Predictions of a model fitted to DFT for known or invented materials (not simulated directly)

ML-HSE06 on a learned potential's paths gives interstitial selenium (Seᵢ) diffusion in strontium selenide (SrSe) (space group Fm3̄m, no. 225) (path: the easiest) a diffusion barrier of 0.21 eV.
ML-r2SCAN on a learned potential's paths gives rubidium vacancy diffusion in RbVOBr₄ (space group C2, no. 5) (ion charge: 2, path: the easiest) a diffusion barrier of 0.65 eV.
ML-r2SCAN on a learned potential's paths predicts that interstitial sulfur (Sᵢ) diffusion in CdMg₃S₄ (space group R3m, no. 160) (path: the easiest) has a diffusion barrier of 0.59 eV.
ML-HSE06 on a learned potential's paths gives neodymium vacancy diffusion in bixbyite neodymium oxide (ion charge: 3, path: the easiest) a diffusion barrier of 2.36 eV.
ML-r2SCAN on a learned potential's paths gives Tl migration by the vacancy mechanism in Tl3TaSSe3 (space group R3m) (charge: 1, path: the easiest) a diffusion barrier of 0.27 eV.
ML-r2SCAN on a learned potential's paths predicts that interstitial phosphorus (Pᵢ) diffusion in Be₂V(PO₄)₂ (space group P3̄, no. 147) (ion charge: 2, path: the easiest) has a diffusion barrier of 1.63 eV.
ML-r2SCAN+rVV10 on a learned potential's paths gives interstitial protactinium (Paᵢ) diffusion in Pa₃Co₃Sb₄ (space group I4̄3d, no. 220) (ion charge: 3, path: the easiest) a diffusion barrier of 1.17 eV.
ML-r2SCAN on a learned potential's paths gives interstitial silver (Agᵢ) diffusion in AgHgGa (space group F4̄3m, no. 216) (path: the easiest) a diffusion barrier of 0.05 eV.
ML-r2SCAN on a learned potential's paths gives Cs migration by the vacancy mechanism in Cs3NaGe4 (space group Cmcm) (path: the easiest) a diffusion barrier of 0.32 eV.
ML-r2SCAN on a learned potential's paths predicts that interstitial tin (Snᵢ) diffusion in SnNi₂N₂ (space group I4/mmm, no. 139) (path: the easiest) has a diffusion barrier of 0.63 eV.
ML-HSE06 on a learned potential's paths predicts that bismuth vacancy diffusion in Bi₄TeMoO₁₂ (space group C2/c, no. 15) (ion charge: 3, path: the easiest) has a diffusion barrier of 1.97 eV.
ML-r2SCAN on a learned potential's paths gives yttrium vacancy diffusion in Y₄Hf₃O₁₂ (space group P1̄, no. 2) (ion charge: 3, path: the easiest) a diffusion barrier of 2.83 eV.
ML-r2SCAN on a learned potential's paths predicts that rhodium vacancy diffusion in ScRh₃P (space group I4mm, no. 107) (path: the easiest) has a diffusion barrier of 1.56 eV.
ML-HSE06 on a learned potential's paths predicts that sodium vacancy diffusion in NaInSe₂ (space group I4̄2d, no. 122) (ion charge: 1, path: the easiest) has a diffusion barrier of 0.34 eV.
ML-HSE06 on a learned potential's paths gives barium vacancy diffusion in BaGd₂O₄ (space group Cmcm, no. 63) (ion charge: 2, path: the easiest) a diffusion barrier of 0.89 eV.
ML-r2SCAN+rVV10 on a learned potential's paths gives sulfur vacancy diffusion in scandium(III) sulfide (Sc₂S₃) (space group Fddd, no. 70) (ion charge: -2, path: the easiest) a diffusion barrier of 1.65 eV.
ML-HSE06 on a learned potential's paths predicts that aluminum vacancy diffusion in Ca₇Al₆O₁₈ (space group P2₁, no. 4) (ion charge: 2, path: the easiest) has a diffusion barrier of 2.00 eV.
ML-r2SCAN on a learned potential's paths gives oxygen vacancy diffusion in BaSrGe₂O₆ (space group I4mm, no. 107) (ion charge: -2, path: the easiest) a diffusion barrier of 0.65 eV.
ML-HSE06 on a learned potential's paths predicts that Sb migration by the vacancy mechanism in Ca2Sb2S5 (space group P21/c) (charge: 1, path: the easiest) has a diffusion barrier of 0.90 eV.
ML-HSE06 on a learned potential's paths predicts that interstitial selenium (Seᵢ) diffusion in CuBe₂GaSe₄ (space group I4̄, no. 82) (path: the easiest) has a diffusion barrier of 0.33 eV.
ML-r2SCAN on a learned potential's paths gives interstitial phosphorus (Pᵢ) diffusion in Zn₄C₃P (space group Pm3̄m, no. 221) (path: the easiest) a diffusion barrier of 0.67 eV.
ML-HSE06 on a learned potential's paths gives magnesium vacancy diffusion in Mg₂Bi₂O₅ (space group P2₁/c, no. 14) (ion charge: 2, path: the easiest) a diffusion barrier of 1.47 eV.
ML-HSE06 on a learned potential's paths gives strontium vacancy diffusion in strontium aluminate (SrAl₂O₄) (space group Fd3̄m, no. 227) (ion charge: 2, path: the easiest) a diffusion barrier of 0.77 eV.
ML-r2SCAN on a learned potential's paths gives ruthenium vacancy diffusion in IrRu (space group Pm3̄m, no. 221) (path: the easiest) a diffusion barrier of 2.48 eV.
ML-HSE06 on a learned potential's paths gives oxygen vacancy diffusion in B₇O₃N₅ (space group R3m, no. 160) (ion charge: 2, path: the easiest) a diffusion barrier of 2.74 eV.
ML-r2SCAN on a learned potential's paths predicts that O migration by the vacancy mechanism in CuMoO2 (space group R-3m) (path: the easiest) has a diffusion barrier of 1.76 eV.
ML-HSE06 on a learned potential's paths predicts that barium vacancy diffusion in BaNi(SO₄)₂ (space group R3̄, no. 148) (ion charge: 2, path: the easiest) has a diffusion barrier of 2.75 eV.
ML-r2SCAN on a learned potential's paths gives chromium vacancy diffusion in CrTi₂O₇ (space group P3̄, no. 147) (ion charge: 2, path: the easiest) a diffusion barrier of 2.29 eV.
ML-HSE06 on a learned potential's paths predicts that oxygen vacancy diffusion in Al₃CrO₆ (space group P2₁/m, no. 11) (ion charge: -2, path: the easiest) has a diffusion barrier of 1.12 eV.
ML-r2SCAN on a learned potential's paths predicts that hydrogen vacancy diffusion in C₆H₈N₄ (space group P2₁/c, no. 14) (ion charge: 2, path: the easiest) has a diffusion barrier of 0.63 eV.
ML-r2SCAN on a learned potential's paths predicts that interstitial palladium (Pdᵢ) diffusion in FePdSb (space group P2₁/m, no. 11) (path: the easiest) has a diffusion barrier of 0.42 eV.
ML-r2SCAN on a learned potential's paths predicts that magnesium vacancy diffusion in Ag₂Mg₂₉GeO₃₂ (space group Cmmm, no. 65) (ion charge: 2, path: the easiest) has a diffusion barrier of 1.80 eV.